Surrogate-model predictions

{"compound": "P63mc MoN(10-10) on Fm-3m ThN(100)", "method": "surrogate r2SCAN+rVV10", "work of interfacial separation [J/m2]": 2.78}
{"compound": "tetragonal Y2BiO2(103)/bcc Nb(100) interface", "method": "surrogate r2SCAN+rVV10", "work of interfacial separation [J/m2]": 2.3}
{"compound": "tetragonal TaTe4(110)/cubic ZrMo2(110) interface", "method": "surrogate r2SCAN+rVV10", "work of interfacial separation [J/m2]": 2.6}
{"compound": "hexagonal YGa2(0001)/hexagonal WC(10-10) interface", "method": "surrogate r2SCAN+rVV10", "work of interfacial separation [J/m2]": 3.93}
{"compound": "I-42d AgInSe2(110) on I-42m Cu2CdSiTe4(110)", "method": "surrogate r2SCAN+rVV10", "work of interfacial separation [J/m2]": 0.67}
{"compound": "Hf(0001)/TiO2-terminated cubic perovskite-type BaTiO3(001) interface", "method": "surrogate r2SCAN+rVV10", "remark": "this method failed a lab check: a work of adhesion's change between two substrates", "work of separation (WoS) [J/m2]": 3.3}
{"compound": "Pbcn V2C(010) on I41/a CaWO4(101)", "method": "surrogate r2SCAN+rVV10", "remark": "this method failed a lab check: work of separation", "work of interfacial separation [J/m2]": 1.68}
{"compound": "tetragonal Zr3Si(100)/tetragonal ZnGeP2(100) interface", "method": "surrogate r2SCAN+rVV10", "remark": "this method failed a lab check: work of separation", "work of interfacial separation [J/m2]": 3.4}
{"compound": "Cmcm NiB(010) on P4/mmm BaNb4O6(100)", "method": "surrogate r2SCAN+rVV10", "work of interfacial separation [J/m2]": 3.5}
{"compound": "hexagonal Mg(10-10)/trigonal TiTe2(0001) interface", "method": "surrogate r2SCAN+rVV10", "work of interfacial separation [J/m2]": 0.83}
{"compound": "orthorhombic PdGe(011)/cubic Ge(100) interface", "method": "surrogate r2SCAN+rVV10", "remark": "this method failed a lab check: work of separation", "work of interfacial separation [J/m2]": 1.54}
{"compound": "tetragonal FePt(001)/cubic ScAl3(111) interface", "method": "surrogate r2SCAN+rVV10", "work of interfacial separation [J/m2]": 3.98}
{"compound": "hexagonal MnAs(10-11)/tetragonal TiH2(101) interface", "method": "surrogate r2SCAN+rVV10", "work of interfacial separation [J/m2]": 1.75}
{"compound": "Cu(111)/fluorite-type BaF2(110) interface", "method": "surrogate r2SCAN+rVV10", "remark": "this method failed a lab check: a work of adhesion's change between two substrates", "work of separation (WoS) [J/m2]": 0.38}
{"compound": "orthorhombic Rb2S3(010)/tetragonal Si3Ge(110) [diamond structure (100)] interface", "method": "surrogate r2SCAN+rVV10", "work of interfacial separation [J/m2]": 1.42}
{"compound": "L12 VIr3(100)/cubic LaMg2(100) interface", "method": "surrogate r2SCAN+rVV10", "work of interfacial separation [J/m2]": 3.96}
{"compound": "B2 TbMg(111)/hexagonal Dy(0001) interface", "method": "surrogate r2SCAN+rVV10", "work of interfacial separation [J/m2]": 1.88}
{"compound": "Fm-3m Xe(100) on R-3m RbSmS2(0001)", "method": "surrogate r2SCAN+rVV10", "work of interfacial separation [J/m2]": 0.12}
{"compound": "orthorhombic KAuO2(010)/rhombohedral LaCuO2(01-12) interface", "method": "surrogate r2SCAN+rVV10", "work of interfacial separation [J/m2]": 0.54}
{"compound": "cubic HfN(100)/NaCl-type ThGe(100) interface", "method": "surrogate r2SCAN+rVV10", "work of interfacial separation [J/m2]": 1.63}
{"compound": "orthorhombic PdGe(101)/rhombohedral KSmS2(0001) interface", "method": "surrogate r2SCAN+rVV10", "remark": "this method failed a lab check: work of separation", "work of interfacial separation [J/m2]": 0.33}
{"compound": "hexagonal AlB2(0001)/α-SrTa2O6(001) interface", "method": "surrogate r2SCAN+rVV10", "remark": "this method failed a lab check: work of separation", "work of interfacial separation [J/m2]": 1.24}
{"compound": "Ir(001) on MoSi2(101) (molybdenum disilicide structure)", "method": "surrogate r2SCAN+rVV10", "remark": "this method has passed no lab check, and failed one on pairs that react", "work of separation (WoS) [J/m2]": 5.07}
{"compound": "I-42m Zr3GeO8(101) on Pbca ZnAs(010)", "method": "surrogate r2SCAN+rVV10", "work of interfacial separation [J/m2]": 1.18}